# Properties predicted by machine learning for known or invented materials

When Nb2V2Se5O5 (Cc, monoclinic) is calculated with ML-r2SCAN+U, the electron effective mass is 1.80 electron masses.

We ran ML-r2SCAN+rVV10 on 1L GaS contacted by Al(110) and found that its unrelaxed work of separation is 0.32 J/m².

When the (230) Cu2MgSiTeSe3 surface (Pmn2_1, orthorhombic) is calculated with ML-r2SCAN+rVV10, the surface energy is 0.45 J/m².

When Ga2Sn2O5 (C2/c, monoclinic) is calculated with ML-HSE06, the predicted band gap is 2.83 eV.

When Al0.4375Ga0.5625As0.4375Sb0.5625/GaSb, strained to InP (001) is calculated with ML-HSE06+SOC (remark: this method failed a lab check), the electron barrier from the first layer into the second is -0.03 eV.

We ran ML-r2SCAN on melt-quenched amorphous Ta-Zr-N (43 at.% Zr and 8 at.% N, balance Ta) (remark: a learned potential made the glass) and found that its formation energy is -0.08 eV/atom.

We ran ML-r2SCAN+rVV10 on BaIn4Bi3As (C2/m) and found that its predicted band gap is 0.00 eV.

When Cu(111) on a NaTaO3(001) substrate is calculated with ML-r2SCAN+rVV10 (remark: this method failed a lab check), the work of separation is 0.80 J/m².